Machine-learning estimates, not calculations

| Compound | Symmetry | System | Method | Migration barrier [eV] |
|---|---|---|---|---|
| diamond-cubic germanium | Fd-3m | Co diffusing interstitially, +3 charge state | ML-predicted r2SCAN | 0.72 |
| zircon-type ZrSiO$_{4}$ | I4$_{1}$/amd | Zn diffusing interstitially, neutral | estimated r2SCAN | 0.33 |
| polar orthorhombic hafnia | Pca2$_{1}$ | Cr diffusing interstitially, +1 charge state | ML-predicted HSE06 | 2.64 |
| InGaZnO4 | P2/m | Nb migration by the interstitial mechanism, ordered crystalline, charge +1 | ML-predicted HSE06 | 1.06 |
| rock salt titanium carbide | Fm-3m | vacancy-assisted diffusion of substitutional Ru on Ti sites | surrogate r2SCAN | 5.08 |
| bixbyite scandia | Ia-3 | Zr diffusing interstitially, +4 charge state | ML-estimated r2SCAN | 2.22 |
| β-gallium(III) oxide | C2/m | vacancy-assisted diffusion of substitutional Mo on Ga sites, -2 charge state | ML-predicted r2SCAN | 2.71 |
| 4H-silicon carbide | P6$_{3}$mc | Ca diffusing interstitially, +2 charge state | ML-predicted r2SCAN | 2.22 |
| rhombohedral LAO | R-3c | Ga diffusing interstitially, +3 charge state | estimated r2SCAN | 0.91 |
| rhombohedral lithium tantalate | R3c | vanadium diffusing interstitially, +3 charge state | ML-estimated r2SCAN | 2.25 |
| wurtzite zinc oxide | P6$_{3}$mc | In diffusing interstitially, +3 charge state | ML-predicted HSE06 | 1.12 |
| α-quartz germania | P3$_{1}$21 | C diffusing interstitially, +2 charge state | ML-HSE06 | 1.41 |